| formula | symmetry | functional | remark | result |
|---|---|---|---|---|
| ruthenium(10-10)/ML tin disulfide junction | - | ML-r2SCAN+rVV10 | - | ideal work of separation (unrelaxed) 7.22 J/m2 |
| monolayer α-In2Se3 (tetrahedral In down) on 1T-TaS2 | - | ML-r2SCAN+rVV10 | - | ideal work of separation (unrelaxed) 0.25 J/m2 |
| Rh2Ti6N | P2_1/c | ML-r2SCAN meta-GGA | - | plasma frequency ω_p 1.87 eV |
| TaSrKSe4 | Cmcm | ML-HSE06 hybrid DFT | - | estimated band gap E_g 2.50 eV |
| Pt2NiBi2 | P21/m | ML-r2SCAN meta-GGA | - | plasma frequency ω_p 4.11 eV |
| BaCu on amorphous Al2O3 with 2 O/nm² between them | - | ML-r2SCAN meta-GGA | a learned potential made the glass; this method failed a lab check | effective work function 3.20 eV |
| Cr3ScMg2Se8 | P4_12_12 | ML-HSE06 hybrid DFT | - | estimated band gap E_g 1.77 eV |
| Sc5Si3 | P6_3/mcm | ML-r2SCAN+rVV10 | - | bulk modulus K 95 GPa |
| MoMnRbO4F | Cc | ML-r2SCAN+U | - | formation enthalpy -2.30 eV atom⁻¹ |
| orthorhombic CaKF3 | Pnma | ML-r2SCAN meta-GGA | without LO-TO splitting | top zone-centre optical mode 458 cm^-1 |
| Li2Ti4N5 | P-3m1 | ML-r2SCAN meta-GGA | - | bulk modulus K 179 GPa |
| PdNiSrP2 | I-4m2 | ML-r2SCAN meta-GGA | - | plasma frequency ω_p 4.67 eV |
| In3Cu2Ba3 | C2/m | ML-r2SCAN meta-GGA | - | bulk modulus K 28.9 GPa |
| Zr3WN6 | Cmc21 | ML-G0W0 with spin-orbit coupling | - | estimated band gap E_g 2.61 eV |
| AlInU | P-62m | ML-r2SCAN meta-GGA | - | bulk modulus K 73 GPa |
| sodalite-type tetracalcium trialuminate (100) covered by orthorhombic Y4C5(110) | - | ML-r2SCAN+rVV10 | this method failed a lab check | W_sep 1.39 J/m2 |